Approximate values from a learned model (not simulated directly):

We ran an ML model of a learned potential on glassy As8Sb28Te64 (at.%) and found that its dens. is 5.99 g/cc.

When glassy Mg0.62Si0.38O0.79N0.39 is calculated with an ML model of a learned potential, the dens. is 2.85 g/cc.

We ran an ML model of a learned potential on glassy GeO2–SrO–Ta2O5 (68.1 mol% GeO2, 27.2 mol% SrO, 4.7 mol% Ta2O5) and found that its dens. is 4.24 g/cc.

When glassy Al2O3–MgO–SiO2 (23.5 mol% Al2O3, 44.4 mol% MgO, 32.1 mol% SiO2) is calculated with an ML model of a learned potential, the dens. is 2.71 g/cc.

We ran an ML model of a learned potential on glassy As43Te14Se43 (at.%) and found that its dens. is 4.52 g/cc.

When amorphous Si29Te71 is calculated with an ML model of a learned potential, the dens. is 4.38 g/cc.

We ran an ML model of a learned potential on glassy Al2O3–SiO2–Y2O3 (35.3 mol% Al2O3, 52.9 mol% SiO2, 11.8 mol% Y2O3) and found that its dens. is 3.03 g/cc.

We ran an ML model of a learned potential on glassy Ga12Si9Sb28Se51 (at.%) and found that its dens. is 4.78 g/cc.

We ran an ML model of a learned potential on glassy Al0.51Si0.49O1.25N0.33 and found that its dens. is 2.72 g/cc.

When glassy Ga23Al9Te68 (at.%) is calculated with an ML model of a learned potential, the dens. is 5.12 g/cc.

We ran an ML model of a learned potential on glassy SiO2–Y2O3 (90.7 mol% SiO2, 9.3 mol% Y2O3) and found that its dens. is 2.64 g/cc.

We ran an ML model of a learned potential on amorphous La58Al23Si19 oxide and found that its dens. is 4.99 g/cc.

We ran an ML model of a learned potential on amorphous Sb56Al28Sr16 oxide and found that its dens. is 4.20 g/cc.

When glassy Ge24Si7Se9S60 (at.%) is calculated with an ML model of a learned potential, the dens. is 2.37 g/cc.

When glassy Ge6As20Te45Se29 (at.%) is calculated with an ML model of a learned potential, the dens. is 4.97 g/cc.

We ran an ML model of a learned potential on glassy SiO2–CaO–Al2O3 (55.1 mol% SiO2, 36.8 mol% CaO, 8.1 mol% Al2O3) and found that its dens. is 2.78 g/cc.